Task: estimate the ML model of the study of a defect (r2SCAN, against HSE06's band edges) result for Si-site Ru (RuSi) in NiSi64 (R-3m) (remark: further charges may be stable).
Answer: defect's formation energy in mid-gap, under the growth that favours it 2.52 eV